Estimates, from a fitted model

# ML-estimated average volume per atom [Å³]
CdH3C5I2Br2N | 20
SrInGeN3 | 14.9
ScDy | 28
Na3Be2Pb14O12F11 | 17.2
AgCeP2Se6 | 25
ZrSiCd2 | 19.2
CsHf2Te2S | 27
Ba3AlCl3F6 | 19.5
MgZnAsF (space group P4/nmm) | 16.4
Ca5Si2CS11 | 23
AsI3OF6 | 20
RbAlH2 | 21
CuAs2 | 18.4
RbK4La7Na2O14 (space group P-1) | 17.9
NdGa3Bi4O12 | 14.3
Ba2CuN2 | 22
SrRu2Se4O12 | 14.3
CsTaGe3O9 | 16.1
Ba2FeCuPb2O6 | 16.8
K4Y11O30 | 13.5
Fe0.98Co0.02Zn13 | 14.5
DySbAu2 | 22
Rb2Er9S11 | 23
CuH6Mg4O3 | 9.1
CsGdO2 | 19.4
ZrW2S8 | 26
Li8WCr6O24 (space group C2/c, No. 15) | 12.4
SmTbIn2Te6 | 32
Cd0.94Cu2SiHg0.06Te4 | 27
InP2H2C6Se4I4 | 25
NaPH4O5 (space group P21/m, No. 11) | 9.9
Cs4Zr3O14 | 18.2